Crystal  Space group  System  Functional  Remark  Result
monoclinic N2 S2 Sn1  C2/m, #12  point defect V_S  ML-r2SCAN+rVV10 with HSE06 band edges  further charges may be stable  charge-state transition level (0/+) referenced to the VBM 1.34 eV
orthorhombic Cr3 Ni3 Pd1  Amm2, #38  -  ML-r2SCAN  -  estimated E_g 0.00 eV
AgAlS₂(101) deposited on KHoS₂(0001)  -  -  ML-r2SCAN+rVV10 with HSE06 band edges  4f levels left out  valence band offset of the film with respect to the substrate -2.47 eV
Pt₂Si(112)/Rh₂S₃(100) Schottky contact  -  -  ML-r2SCAN+rVV10 with HSE06 band edges  this method failed a lab check  electron Schottky barrier 0.53 eV
TiN(001) coating on TiAl-terminated Ti₃AlC(001) (antiperovskite structure)  -  -  ML-r2SCAN+rVV10  this method failed a lab check  ideal work of separation (W_sep) 2.07 J/m^2
hexagonal Al3 Nb2 Os1  P6₃/mmc, #194  -  ML-r2SCAN  -  heat of formation -0.52 eV/atom
P21/c PrCuS2(001) on R-3m CuGaO2(01-12)  -  -  ML-r2SCAN+rVV10 with HSE06 band edges  4f levels left out  valence band offset of the film with respect to the substrate 0.48 eV
tetragonal Co1 La1 Mn1 Si2  P4/nmm, #129  (102) surface plane  ML-r2SCAN  -  E_vac − E_F 3.61 eV
Ga₁₄Sb₁₁Te₇₅ glass  -  -  an ML model of a learned potential  -  density 5.69 g/cm3
YCuSe2  C2/m  Zr on Y's site  ML-r2SCAN with HSE06 band edges  further charges may be stable  charge-state transition level (0/+) referenced to the VBM 1.31 eV
SiGe(100) with a Pd₃P overlayer  -  -  ML-r2SCAN with HSE06 band edges  this method failed a lab check  electron Schottky barrier 0.73 eV
cubic CdSe(100) deposited on BaSnO₃(100), coincidence cell 2  -  -  ML-r2SCAN+rVV10 with HSE06 band edges  -  valence band offset of the film with respect to the substrate 1.54 eV
rhombohedral Ag3 B3 Sn1  R-3, #148  (01-12) surface plane  ML-r2SCAN+rVV10  -  E_vac − E_F 4.51 eV
PtIr on amorphous SiO2  -  -  ML-r2SCAN  a learned potential made the glass  unrelaxed interfacial separation energy per unit area 0.39 J/m^2
hexagonal ordered ZrSb₀.₅As₀.₅  P6₃/mmc, #194  -  ML-r2SCAN+rVV10  -  bulk elastic modulus 115 GPa
Os(0001) on CaZrO3(001) (orthorhombic perovskite structure)  -  -  ML-r2SCAN+rVV10  this method failed a lab check  ideal work of separation (W_sep) 1.65 J/m^2
amorphous B₀.₅Ti₀.₅O₀.₃₉N₀.₉₁–GaN interface  -  -  ML-r2SCAN with hybrid band edges  a learned potential made the glass; this method failed a lab check  ΔE_c (insulator relative to the semiconductor) 0.74 eV
junction between Al₀.₃₁₂₅Ga₀.₆₈₇₅As and In₀.₉₃₇₅Ga₀.₀₆₂₅P, coherently strained to (001)-oriented In₀.₅Al₀.₅As  -  -  ML-HSE06 + spin-orbit coupling  this method failed a lab check  valence band offset of the first layer with respect to the second layer 0.42 eV
tetragonal Cu1 F12 Rb4 Zn3  I4/mmm, #139  -  ML-HSE06  -  estimated E_g 4.09 eV
PdCoO₂(0001)/AuSn(10-10), coincidence cell 4  -  -  ML-r2SCAN+rVV10  this method failed a lab check  separation work 3.37 J/m^2
orthorhombic Ga2 La2 N5 Sc1  Pmn2₁, #31  -  ML-HSE06+D3  -  estimated E_g 1.83 eV
LuPb on amorphous HfO2 with 7 O/nm² between them  -  -  ML-r2SCAN  a learned potential made the glass  unrelaxed interfacial separation energy per unit area 4.05 J/m^2
SiGe(100) with an Y₅Si₃ overlayer  -  -  ML-r2SCAN with HSE06 band edges  this method failed a lab check  electron Schottky barrier 0.33 eV
PbI₂(0001) deposited on GdNbO₄(22-1)  -  -  ML-r2SCAN+rVV10 with HSE06 band edges  4f levels left out  valence band offset of the film with respect to the substrate 1.39 eV